ML-r2SCAN with HSE06 band edges predicts that the point defect Mg_Sc in Sc₂O₃ [C2/m] (growth conditions most conducive to defect formation) (remark: further charges may be stable) has a formation energy with Fermi level in mid gap of -0.23 eV.
ML-r2SCAN with HSE06 band edges predicts that the point defect Ta_Sc in ScTaCo₂Bi₂ [Pmn2₁] (growth conditions most conducive to defect formation) (remark: further charges may be stable) has a formation energy with Fermi level in mid gap of 0.55 eV.
an ML model of the study of a defect (r2SCAN+rVV10, against HSE06's band edges) gives the point defect Clᵢ in As₈S₉ [P2/c] (remark: further charges may be stable) a defect's formation energy in mid-gap, under the growth that favours it of 1.29 eV.
an ML model of the study of a defect (r2SCAN, against HSE06's band edges) predicts that the point defect Fe_Ge in Ba₄GeN₄ [C2/c] (remark: further charges may be stable) has a defect's formation energy in mid-gap, under the growth that favours it of 0.36 eV.
ML-r2SCAN with HSE06 band edges predicts that the point defect Cu_Zn in Ag₂CdZn₃Ga₂S₈ [P1] (growth conditions most conducive to defect formation) (remark: further charges may be stable) has a formation energy with Fermi level in mid gap of 0.12 eV.
an ML model of the study of a defect (r2SCAN, against HSE06's band edges) predicts that the point defect Sn_V in Mg₃V₂O₈ [Cmce] (remark: further charges may be stable) has a defect's formation energy in mid-gap, under the growth that favours it of 2.17 eV.
ML-r2SCAN+rVV10 with HSE06 band edges gives the point defect V_S in MgBa₂Cd₂S₅ [I-4m2] (growth conditions most conducive to defect formation) (remark: further charges may be stable) a formation energy with Fermi level in mid gap of 0.98 eV.
ML-r2SCAN+rVV10 with HSE06 band edges gives the point defect V_Y in MgYAgTe₃ [P2₁/m] (growth conditions most conducive to defect formation) (remark: further charges may be stable) a formation energy with Fermi level in mid gap of 1.16 eV.
ML-r2SCAN with HSE06 band edges predicts that the point defect F_O in Sr₂Ti₄O₉F₂ [C2/m] (growth conditions most conducive to defect formation) (remark: further charges may be stable) has a formation energy with Fermi level in mid gap of -1.26 eV.
ML-r2SCAN with HSE06 band edges predicts that the point defect F_O in Zn₃InGaO₆ [Cm] (growth conditions most conducive to defect formation) (remark: further charges may be stable) has a formation energy with Fermi level in mid gap of -0.95 eV.
ML-r2SCAN with HSE06 band edges gives the point defect Zn_Ga in Y₃GaS₆ [Cmc2₁] (growth conditions most conducive to defect formation) (remark: further charges may be stable) a formation energy with Fermi level in mid gap of 0.07 eV.
ML-r2SCAN with HSE06 band edges predicts that the point defect Bi_O in BaTiO₃ [R3m] (growth conditions most conducive to defect formation) (remark: further charges may be stable) has a formation energy with Fermi level in mid gap of 3.84 eV.
an ML model of the study of a defect (r2SCAN, against HSE06's band edges) predicts that the point defect Cuᵢ in YSGG (Y₃Sc₂Ga₃O₁₂) (remark: further charges may be stable) has a defect's formation energy in mid-gap, under the growth that favours it of 3.09 eV.
an ML model of the study of a defect (r2SCAN, against HSE06's band edges) gives the point defect C_O in HgCa₃O₄ [Pmn2₁] (remark: further charges may be stable) a defect's formation energy in mid-gap, under the growth that favours it of 6.78 eV.
ML-r2SCAN with HSE06 band edges predicts that As on Si's site in SiS2 [P21/c] (in the growth that favours it most) (remark: further charges may be stable) has a formation energy with Fermi level in mid gap of 1.09 eV.
ML-r2SCAN with HSE06 band edges gives the point defect P_Ga in GaInP₂ [R3m] (growth conditions most conducive to defect formation) (remark: further charges may be stable) a formation energy with Fermi level in mid gap of 1.79 eV.